Neural-network predictions for possibly hypothetical materials

ML-DFT-r2SCAN gives KFe12As6 (P-31m) a volume dependence of the magnetic moment, ∂ln m/∂ln V of 0.64. ML-DFT-r2SCAN predicts that YCa11 (P6/mmm) has an elastic stiffness constant C33 of 37 GPa.